Output of a DFT surrogate for known or invented materials

| Crystal | Method | Remark | Ideal work of separation (W_sep) [J/m^2] |
|---|---|---|---|
| Im-3m W(110) on R-3m Bi2Se3(0001) | ML-r²SCAN+rVV10 | this method failed a lab check | 2.25 |
| lithium(100) on a lithium fluoride (100) substrate | ML-r²SCAN+rVV10 | this method failed a lab check | 0.17 |
| Pd7Se2(100) on a Nb5Ge3(110) substrate | ML-r²SCAN+rVV10 | this method failed a lab check | 4.13 |
| magnesium oxide (100) on an iron palladium (001) substrate | ML-r²SCAN+rVV10 | this method failed a lab check | 1.09 |
| P-3m1 HfTe2(0001) on Pm-3m ScF3(100) | ML-r²SCAN+rVV10 | this method failed a lab check | 0.17 |
| I-42d SiO2(110) on I-4 Cu2ZnSnS4(001) | ML-r²SCAN+rVV10 | this method failed a lab check | 1.33 |
| KLaO2(10-11) on a magnesium chloride (0001) substrate | ML-r²SCAN+rVV10 | this method failed a lab check | 0.15 |
| bismuth oxyiodide (001) on a zirconium(0001) substrate | ML-r²SCAN+rVV10 | this method failed a lab check | 1.18 |